Estimates, from a fitted model

compound | ML-estimated fundamental gap [eV]
Y2Se2.4S0.6: 2.24
AgGa3As2S2 (P-4m2): 1.50
Mn0.4ZnFe1.6O4: 1.70
MnGaAsO: 1.11
Nd4In4GaS13: 1.98
Sr0.99SeGe0.01: 3.93
La0.95Nd0.05Cl3: 6.79
La3AlCuSe7: 2.05
Co0.8Rh0.2Br2 (P-3m1): 2.90
Rb3As0.24Sb0.76Se4 (I-42m): 1.92
Cu2PtSe8: 0.84
Ag2SbI5: 2.03
CeGaS3: 1.98
KTlS: 1.87
CsTmO2: 4.82
Zn0.6Mn0.4CoF6: 2.51
NaTaSe3: 0.95
Cs0.06Rb0.94TbSe2: 2.95
Li3MoO4Br: 4.32
Ga1.8Cu0.47Se2.53: 1.73
IOBr0.9Cl0.1: 2.04
Bi0.5As0.5P: 0.24
Sn0.99Ge0.01Se: 0.88
AlAgSnTe4: 0.95
Eu2MgAs2: 0.81
Na2Ga2HfS6: 2.84
Ba2Sb0.2As1.8S5: 2.08
K2Cu2Se3O10: 2.73
K3GaP2: 1.48
Ba2Ti3O8: 3.30
GaS0.59Se0.41: 2.34
SiCdAg2S4: 2.72